None of the values below was calculated or measured; each is a machine-learned estimate of what the named method would yield. Some random noise has been added.

Estimated binding energy (energy released when two neutral defects form a neutral pair) for the Ca-on-Sc substitution paired with Au at a site normally held by Sc at nearest-neighbour distance in bixbyite Sc2O3 (ML-HSE06): about 0.29 eV.
For an interface between Pt2Ge and Si(001) containing Ga on the Si sublattice (remark: an idealized interface), the segregation energy (best interface site versus semiconductor bulk, negative values favour pile-up) at the ML-r2SCAN level of theory is about -0.8 eV.
If ML-r2SCAN is used for a film of Zn(0001) on β-gallia-type Ga2O3(100) with 1.0e15 atoms/cm² of B at the interface (remark: not checked against measurements), the resulting work of separation (relaxed separated slabs minus the joined interface, per unit area, with the impurity on its preferred side) is 0.2 J/m².
As for the complex formed when one vanadium atom in an interstitial position joins a monovacancy with four Se substituted in its first shell in Ge (Fd-3m), the neutral-interstitial binding energy with ML-HSE06 comes out at 1.7 eV.
[ML-HSE06] The overall cluster binding energy (all species neutral, positive when more stable than the fully separated parts) for the dopant-decorated vacancy MgZnV in silicon is 4.3 eV.
Going by ML-r2SCAN, the interfacial segregation energy (energy at the preferred interface site, taking the semiconductor interior as zero) for one Ti atom in an interstitial position at the Pt3Pb/Si(001) interface (remark: an idealized interface) should be about -1.72 eV.
When N on the F sublattice and N at an interstitial site side by side in CaF2 (Fm-3m) (remark: all defects neutral) is treated with ML-HSE06, the pairwise binding energy is about 8.0 eV.
For a system consisting of an interstitial Fe atom at the interface of Hf (hcp) on Si(110) (remark: an idealized interface), the ML-r2SCAN segregation energy (negative when the best interface site is more stable than a site inside the semiconductor) is about -2.5 eV.
Property: binding energy (drop in energy from two distant neutral defects to one neutral pair); system: one Ni atom in an interstitial position and H occupying one Te site in adjacent positions in the zinc-blende ZnTe lattice; ML-HSE06 value: about 1.6 eV.
Turning to the defect in germanium made by adding an interstitial H atom to a cluster of two Se substituted next to a vacancy, the ML-HSE06 capture energy (drop in energy on adding one neutral interstitial to the neutral cluster) amounts to about 2.3 eV.
Checked the ML-HSE06 defect-pair binding energy (all species neutral, positive for attraction) for a complex of a single Be vacancy and substitutional Ba on the Be site at nearest-neighbour separation in wurtzite BeO and got about 2.5 eV.
